Learned estimates of DFT results for possibly hypothetical materials

Crystal	Symmetry	Theory	Remark	Minimum lattice thermal conductivity [W/(m K)]
ordered Zr0.5Hf1.5Al	P-62m	ML-r²SCAN	probably metallic, and in good metals electrons carry most of the heat	0.73
Sr-Au-Zn-Al compound Sr2Au4ZnAl3	P-4m2	ML-r²SCAN	probably metallic, and in good metals electrons carry most of the heat	0.48
Mg-Ag-Au compound Mg2Ag4Au3	C2/m	ML-r²SCAN	probably metallic, and in good metals electrons carry most of the heat	0.58
SrAcTl2	Fm-3m	ML-r²SCAN	probably metallic, and in good metals electrons carry most of the heat	0.29
yttrium aluminum telluride (Y3AlTe6)	Cmc2_1	ML-r2SCAN+rVV10	-	0.42
C18H32SiHf2O8P2	P-1	ML-r2SCAN+rVV10	-	0.9
Zr2TiGeSe2	Pnma	ML-r²SCAN	probably metallic, and in good metals electrons carry most of the heat	0.9
tin tantalum boride (SnTa4B5)	P4/mmm	ML-r²SCAN	probably metallic, and in good metals electrons carry most of the heat	1.3